Output of a DFT surrogate for materials that may not exist

ML-DD-r2SCANH with spin-orbit coupling predicts that CaSrAs4O12 [P-4m2] has a predicted band gap of 6.58 eV.
ML-HSE predicts that CaBaF4 [I41/a] has a predicted band gap of 9.04 eV.
ML-HSE predicts that In16Ca7SrO32 [P-43m] has a predicted band gap of 3.43 eV.
ML-HSE predicts that BiSbTeS2 [Pnma] has a predicted band gap of 1.28 eV.
ML-HSE predicts that W2CuErO8 [P-1] (remark: 4f levels left out) has a predicted band gap of 2.50 eV.
ML-HSE predicts that TlInF4 [C2/c] has a predicted band gap of 4.48 eV.
ML-HSE predicts that Sn2PaBaO8 [P1] has a predicted band gap of 2.50 eV.
ML-HSE predicts that Hg2BaSe3 [I41/a] has a predicted band gap of 1.76 eV.
ML-HSE gives Ca3V2Ni3O13 [C2/m] a predicted band gap of 2.03 eV.
ML-HSE predicts that Ag3Co7La2O16 [P-1] has a predicted band gap of 1.65 eV.
ML-HSE predicts that CaMg2Ti2O7 [Imm2] has a predicted band gap of 3.92 eV.
ML-HSE predicts that SnCeOSe2 [P4/nmm] has a predicted band gap of 0.00 eV.
ML-HSE predicts that Cu3B2O6 [I-4] has a predicted band gap of 3.49 eV.
ML-HSE gives V3LaO6 [P6322] a predicted band gap of 2.39 eV.
ML-HSE gives Sr2La2Ga3SbO12 [C2/m] a predicted band gap of 4.24 eV.
ML-HSE predicts that CaB2O6 [Immm] has a predicted band gap of 5.53 eV.